# Machine-learning estimates

When P vacancy in SrMg3TiP4 [I41/a] is calculated with ML-DFT-HSE06 (remark: further charges may be stable), the (1−/0) acceptor level above the valence band is 1.84 eV.
When Pb on Bi's site in ScNiBi [F-43m] is calculated with ML-DFT-HSE06 (remark: further charges may be stable), the (1−/0) acceptor level above the valence band is 0.01 eV.
We ran ML-r2SCAN with HSE06 band edges on a Sn substitutional on Sb (Sn_Sb) in tetragonal niobium iridium gallium antimonide Nb2Ir2GaSb [I-42d] (remark: further charges may be stable) and found that its (1−/0) acceptor level above the valence band is 0.00 eV.
We ran ML-DFT-HSE06 on a P substitutional on S (P_S) in triclinic SnAg2BaSeS3 [P1] (remark: further charges may be stable) and found that its (1−/0) acceptor level above the valence band is 0.12 eV.
When In vacancy in Ba2CaIn2N4 [C2/m] is calculated with ML-DFT-HSE06 (remark: further charges may be stable), the (1−/0) acceptor level above the valence band is 1.08 eV.
When an O self-interstitial (O_i) in orthorhombic Cd3Y2P4O19 [C222_1] is calculated with ML-r2SCAN+rVV10 with HSE06 band edges (remark: further charges may be stable), the (1−/0) acceptor level above the valence band is 1.92 eV.
When a Cr substitutional on As (Cr_As) in monoclinic AuAsO4 [C2/c] is calculated with ML-DFT-HSE06 (remark: further charges may be stable), the (1−/0) acceptor level above the valence band is 3.24 eV.
We ran ML-r2SCAN with HSE06 band edges on Zr on Ac's site in AcAl2N3 [Cmc21] (remark: further charges may be stable) and found that its (1−/0) acceptor level above the valence band is 3.39 eV.
We ran ML-DFT-HSE06 on a H substitutional on Se (H_Se) in rhombohedral Ga4CdAs4Se [R3m] (remark: further charges may be stable) and found that its (1−/0) acceptor level above the valence band is 0.77 eV.
When a Mg substitutional on Al (Mg_Al) in cubic aluminium nitride [Fm-3m] is calculated with ML-r2SCAN with HSE06 band edges (remark: further charges may be stable), the (1−/0) acceptor level above the valence band is 0.23 eV.
We ran ML-r2SCAN with HSE06 band edges on interstitial N in SrGeN2 [Pbca] (remark: further charges may be stable) and found that its (1−/0) acceptor level above the valence band is 2.03 eV.
When a vacancy on the O sublattice (V_O) in rhombohedral cobalt(III) oxyfluoride [R-3] is calculated with ML-r2SCAN with HSE06 band edges (remark: further charges may be stable), the (1−/0) acceptor level above the valence band is 2.57 eV.